Estimates, from a fitted model

# ML-estimated work function [eV]; ML-estimated thermal conductivity κ [W/(m K)]; ML-estimated atomic volume Ω [Å³]; ML-estimated modulus of compression [GPa]; ML-estimated enthalpy of formation from the elements [eV/atom]
Nb0.2452Ti0.7358B2 (space group P6/mmm, No. 191): 4.5 88 8.67 253 -1.0
Sr5B3: 2.5 5.8 32.5 25.1 -0.20
CuBiP2Se5.7S0.3: 5.2 1.24 24.5 32.5 -0.22
Ba0.05Sr0.95B6: 3.1 24.0 10.65 164 -0.48
Ta3C: 3.9 31.0 14.73 249 -0.49
HgAsO3: 5.6 2.25 15.21 66 -1.1
LaSeS3: 4.8 1.38 24.2 46.9 -1.4
Cu2KAs2: 3.1 15.1 20.1 44.2 -0.32
Cd(BiTe2)2: 5.0 0.87 32.8 35.8 -0.26
K5Ga2: 2.0 15.2 47.5 8.1 -0.05
Cu0.98Pt0.02: 4.7 301 11.83 144 -0.01
SbS2: 4.9 2.02 23.6 29.3 -0.25
La0.79Sr0.21B6: 2.5 67 10.33 169 -0.51
Ru2Al4Sc: 4.3 17.2 15.30 151 -0.69
Al2Er4CaSr2Ge6: 3.3 8.1 23.4 68 -0.75
Sn3Sb2: 4.5 19.3 28.6 44.1 -0.08
Ta0.79Zr0.21C: 3.8 41.2 11.29 311 -0.8
Mo0.94Ta0.06S2: 5.2 52 17.67 55 -1.0
NbP2Os2 (space group I4/mmm): 5.0 16.5 14.08 262 -0.55
Co2O (space group Pn-3m, No. 224): 4.7 17.4 10.60 162 -0.68
NaZnSeF: 4.6 1.75 17.39 48.9 -1.8
Fe0.92Al0.08Si2: 4.8 11.8 12.55 166 -0.32
Cr3Ge0.5Pt0.5: 4.4 6.0 12.88 184 -0.12
FeLa3O6: 3.8 3.03 15.41 124 -3.3